compound, symmetry, case, method, remark, result
cobalt disilicide (111)/ML bismuth oxybromide contact, -, -, ML-r2SCAN+rVV10, -, unrelaxed work of separation 0.3 J/m²
Hf5Sn4, P63/mcm, "Sn and Hf on each other's sites, charge: 0", ML-r²SCAN, -, energy to exchange two nearby atoms 2.8 eV
amorphous W13Sb20C12Se55, -, -, ML-r2SCAN+rVV10, a learned potential made the glass, density 5.6 g/cm³
gallium arsenide/Ga₀.₃₁₂₅Al₀.₆₈₇₅As interface on a (001) In₀.₅₆₂₅Al₀.₄₃₇₅P substrate, -, -, ML-HSE06 + SOC, this method failed a lab check, electron barrier from the first layer into the second 0.3 eV
lead hafnate/Pb₀.₅Ca₀.₅HfO₃ interface on a (001) KNbO₃ substrate, -, -, an ML model of a dielectric-dependent hybrid + SOC, this method failed a lab check, electron barrier from the first layer into the second 1.7 eV
AuBa₂Rh, "P2₁/m, No. 11", -, ML-r²SCAN, -, bulk modulus 35 GPa
amorphous Ta45Ga40La15 oxynitride with 33% N, -, -, ML-r²SCAN, a learned potential made the glass, formation energy -2.2 eV/atom
Au₄RuSnZn₂, "R-3m, No. 166", -, ML-r²SCAN, -, predicted band gap 0.0 eV
P-3m1 SnS2(0001) on Pmc21 AlInN2(100) [wurtzite (11-20)], -, -, ML-r2SCAN+rVV10 with HSE06 band edges, -, valence offset (film less substrate) -1.2 eV
CdMn₂O₄, "I4₁/a, No. 88", "Va(Cd) migration, ion charge: 2, path: the easiest", ML-r2SCAN on a learned potential's paths, -, migration barrier 0.6 eV
Ti6ThP3, P21/m, (20-1) surface, ML-r²SCAN, -, adsorption energy of H by r2SCAN -1.4 eV
Ba₃O₈Ti₄, "P2₁/c, No. 14", -, ML-r2SCAN+U, -, bulk modulus 103 GPa
Al host with Nb solute at T = 450 K, -, -, ML-r²SCAN, -, free energy of segregation to grain boundaries -0.4 eV
C₉H₁₁BrPa₂O₃, "P-1, No. 2", -, ML-r2SCAN+rVV10, -, hole mass 6 m_e
non-crystalline Te₀.₃₅S₀.₃As₀.₂₃Sn₀.₁₂, -, -, an ML model of a learned potential, -, density 4.6 g/cm³
BaBi₂O₂, "I4/mmm, No. 139", -, ML-r²SCAN, -, bulk modulus 48 GPa
amorphous Si25P15Te36S24, -, -, ML-HSE, a learned potential made the glass, predicted gap without tail states 2.0 eV
amorphous Sb84Ti16 oxide, -, -, ML-r²SCAN, a learned potential made the glass, formation energy -1.9 eV/atom
Mg3Ga6As8, P3m1, Ga vacancy, ML-HSE, further charges may be stable, transition level above valence band (0/-1) 0.1 eV
MgSeO3, Pbca, "interstitial Co, in the growth that favours it most", ML-r2SCAN with HSE06 band edges, further charges may be stable, formation energy with Fermi level in mid gap 3.5 eV
Ga₂MgN₄Sn, "Pmn2₁, No. 31", (110) facet, an ML model of the study of adsorption in HSE06 (starting from r2SCAN+rVV10's structures), -, adsorption energy of O by HSE06 2.2 eV
Ge₀.₄₃₇₅Si₀.₅₆₂₅/Ge₀.₇₁₈₇₅Si₀.₂₈₁₂₅ interface on a (001) Si₀.₅Ge₀.₅ substrate, -, -, ML-HSE06 + SOC, this method failed a lab check, electron barrier from the first layer into the second 0.2 eV
HgAl2SiAs4, I212121, -, ML-r2SCAN+rVV10, -, hole mass 0.5 m_e
MnAl5VSiC3, P1, -, ML-r²SCAN, -, resistivity at 300 K 61 μΩ cm